Q: What does ML-r²SCAN with HSE06's shift give for Lu₀.₄₈Si₀.₂₆Zr₀.₂₆O₁.₂₂N₀.₃₆ glass (remark: a learned potential made the glass; this method failed a lab check)?
A: The estimated band gap energy by the Tauc method is 4.00 eV.

Q: What does ML-r²SCAN with HSE06's shift give for HfO₂-TeO₂ glass (25 mol% TeO₂, balance HfO₂) (remark: a learned potential made the glass; this method failed a lab check)?
A: The estimated band gap energy by the Tauc method is 4.16 eV.

Task: estimate the ML-r²SCAN with HSE06's shift result for Ga₃₀Ge₇₀ glass (remark: a learned potential made the glass; this method failed a lab check).
Answer: estimated band gap energy by the Tauc method 0.62 eV

Task: estimate the ML-r²SCAN with HSE06's shift result for Bi₂O₃-doped La₂O₃ glass (16 mol% Bi₂O₃) (remark: a learned potential made the glass; this method failed a lab check).
Answer: estimated band gap energy by the Tauc method 3.61 eV

Q: What does ML-r²SCAN with HSE06's shift give for amorphous Cu60Si40 oxide (remark: a learned potential made the glass; this method failed a lab check)?
A: The estimated band gap energy by the Tauc method is 3.98 eV.

Task: estimate the ML-r²SCAN with HSE06's shift result for In₂O₃-WO₃-ZnO-SnO₂ glass (molar ratio 35.1:28.4:25.7:10.8) (remark: a learned potential made the glass; this method failed a lab check).
Answer: estimated band gap energy by the Tauc method 3.29 eV

Q: What does ML-r²SCAN with HSE06's shift give for S₅₄Ge₃₂In₁₄ glass (remark: a learned potential made the glass; this method failed a lab check)?
A: The estimated band gap energy by the Tauc method is 1.14 eV.

Q: What does ML-r²SCAN with HSE06's shift give for amorphous Si81Zr16N3 oxide (remark: a learned potential made the glass; this method failed a lab check)?
A: The estimated band gap energy by the Tauc method is 5.92 eV.

Task: estimate the ML-r²SCAN with HSE06's shift result for Hf₀.₆₆Si₀.₂₅Zr₀.₀₉O₀.₈₆N₀.₇₆ glass (remark: a learned potential made the glass; this method failed a lab check).
Answer: estimated band gap energy by the Tauc method 3.51 eV

Q: What does ML-r²SCAN with HSE06's shift give for Ge₄₀Sb₃₃Te₂₇ glass (remark: a learned potential made the glass; this method failed a lab check)?
A: The estimated band gap energy by the Tauc method is 0.27 eV.

Task: estimate the ML-r²SCAN with HSE06's shift result for amorphous Si73B23K4 oxide (remark: a learned potential made the glass; this method failed a lab check).
Answer: estimated band gap energy by the Tauc method 7.97 eV

Task: estimate the ML-r²SCAN with HSE06's shift result for amorphous Si57Zr33Al10 oxynitride with 12% N (remark: a learned potential made the glass; this method failed a lab check).
Answer: estimated band gap energy by the Tauc method 4.70 eV

Q: What does ML-r²SCAN with HSE06's shift give for S₄₉Mg₂₈Sb₂₃ glass (remark: a learned potential made the glass; this method failed a lab check)?
A: The estimated band gap energy by the Tauc method is 1.76 eV.

Task: estimate the ML-r²SCAN with HSE06's shift result for Ge₆₉S₁₈W₁₃ glass (remark: a learned potential made the glass; this method failed a lab check).
Answer: estimated band gap energy by the Tauc method 0.80 eV

Q: What does ML-r²SCAN with HSE06's shift give for amorphous Ga27As15Se58 (remark: a learned potential made the glass; this method failed a lab check)?
A: The estimated band gap energy by the Tauc method is 1.64 eV.

Task: estimate the ML-r²SCAN with HSE06's shift result for Se₄₅Te₄₃Ba₉S₃ glass (remark: a learned potential made the glass; this method failed a lab check).
Answer: estimated band gap energy by the Tauc method 0.90 eV